Properties predicted by machine learning for known or invented materials

ML-r2SCAN predicts that Ag2SiO3 (Imm2) has a max. longitudinal piezo voltage constant g of 135 mV m/N.